Ag2Na3InO4 (P42/mmc) was studied in ML-r2SCAN, where its hole eff. mass equals 2.25 m₀.

ordered In0.5GaAl0.5S3 (C2/c) was studied in ML-r2SCAN, where its hole eff. mass equals 1.27 m₀.

Within ML-r²SCAN+U, Gd3YFe4O12 (P31m) is found to have a hole eff. mass of 2.12 m₀.

InAsP (P1) was studied in ML-r²SCAN+rVV10, where its hole eff. mass equals 0.49 m₀.

C8H7NSe4S (P-1) was studied in ML-r²SCAN+rVV10, where its hole eff. mass equals 3.6 m₀.

ZnHf2N2S2 (R-3m) was studied in ML-r2SCAN, where its hole eff. mass equals 0.65 m₀.

CsRbPaP4N9 (Pnma) was studied in ML-r2SCAN, where its hole eff. mass equals 2.46 m₀.

Within ML-r2SCAN, PbLu2Si3O10 (P21/m) is found to have a hole eff. mass of 5.6 m₀.

Sr3Ni2Fe2O5Se2 (I4/mmm) was studied in ML-r2SCAN, where its hole eff. mass equals 2.00 m₀.

Ba2GaFeSe5 (Cmc21) was studied in ML-r²SCAN+U, where its hole eff. mass equals 1.75 m₀.

ScAl2MoO6 (R-3m) was studied in ML-r²SCAN+U, where its hole eff. mass equals 5.2 m₀.

Within ML-r²SCAN+U, Sr7Cu8MgO16 (I-4m2) is found to have a hole eff. mass of 0.79 m₀.